{"compound": "H26N4O4P22", "space_group": "#2", "method": "ML-r2SCAN+rVV10", "splitting between the lowest and second-lowest conduction bands [eV]": 0.04}
{"compound": "Br4CrTe2", "space_group": "#2", "method": "ML-r2SCAN+rVV10", "splitting between the lowest and second-lowest conduction bands [eV]": 0.26}
{"compound": "C7H17Cl3NONb", "space_group": "P-1", "method": "ML-r2SCAN+rVV10", "splitting between the lowest and second-lowest conduction bands [eV]": 0.01}
{"compound": "Li2AlGaS4", "space_group": "I-4", "method": "ML-r2SCAN", "splitting between the lowest and second-lowest conduction bands [eV]": 0.38}
{"compound": "V3Zn4Ni2AsO16", "space_group": "P-1", "method": "ML-r2SCAN", "splitting between the lowest and second-lowest conduction bands [eV]": 0.07}
{"compound": "PS4Y", "space_group": "#14", "method": "ML-r2SCAN+rVV10", "splitting between the lowest and second-lowest conduction bands [eV]": 0.17}
{"compound": "Rb2Na6Li6Te7", "space_group": "P21", "method": "ML-r2SCAN", "splitting between the lowest and second-lowest conduction bands [eV]": 0.37}
{"compound": "Bi2PbSe3Te", "space_group": "#11", "method": "ML-r2SCAN+rVV10", "splitting between the lowest and second-lowest conduction bands [eV]": 0.20}
{"compound": "RbScFeMo2O8", "space_group": "P21/c", "method": "ML-r2SCAN+U", "splitting between the lowest and second-lowest conduction bands [eV]": 0.01}
{"compound": "Ga2Li2STe3", "space_group": "#5", "method": "ML-r2SCAN+rVV10", "splitting between the lowest and second-lowest conduction bands [eV]": 0.42}
{"compound": "Na2O15V2W3", "space_group": "#141", "method": "ML-r2SCAN", "splitting between the lowest and second-lowest conduction bands [eV]": 0.03}
{"compound": "InGeSiP", "space_group": "Pmc21", "method": "ML-r2SCAN+rVV10", "splitting between the lowest and second-lowest conduction bands [eV]": 0.06}
{"compound": "ordered Mg0.2Zn0.8S", "space_group": "#156", "method": "ML-r2SCAN", "splitting between the lowest and second-lowest conduction bands [eV]": 0.42}
{"compound": "As4Na4Sr3", "space_group": "#71", "method": "ML-r2SCAN+rVV10", "splitting between the lowest and second-lowest conduction bands [eV]": 0.66}
{"compound": "Al4Ga3I16Tl", "space_group": "#1", "method": "ML-r2SCAN", "splitting between the lowest and second-lowest conduction bands [eV]": 0.12}
{"compound": "Ca2TiZrO6", "space_group": "P21/c", "method": "ML-r2SCAN", "splitting between the lowest and second-lowest conduction bands [eV]": 0.02}
{"compound": "F7InMn", "space_group": "#4", "method": "ML-r2SCAN", "splitting between the lowest and second-lowest conduction bands [eV]": 0.10}
{"compound": "CsF6Rb2Rh", "space_group": "#51", "method": "ML-r2SCAN", "splitting between the lowest and second-lowest conduction bands [eV]": 0.01}
{"compound": "O4PoS", "space_group": "#9", "method": "ML-r2SCAN", "splitting between the lowest and second-lowest conduction bands [eV]": 0.48}
{"compound": "CsO4RbSc2", "space_group": "#7", "method": "ML-r2SCAN+rVV10", "splitting between the lowest and second-lowest conduction bands [eV]": 0.75}
{"compound": "AgS5Sb2Sc", "space_group": "#36", "method": "ML-r2SCAN+rVV10", "splitting between the lowest and second-lowest conduction bands [eV]": 0.15}
{"compound": "BLiS3Zn", "space_group": "#9", "method": "ML-r2SCAN", "splitting between the lowest and second-lowest conduction bands [eV]": 0.37}
{"compound": "BeO12Ru4Zn3", "space_group": "#139", "method": "ML-r2SCAN", "splitting between the lowest and second-lowest conduction bands [eV]": 0.06}
{"compound": "BaBiCs2H", "space_group": "#123", "method": "ML-r2SCAN+rVV10", "splitting between the lowest and second-lowest conduction bands [eV]": 0.24}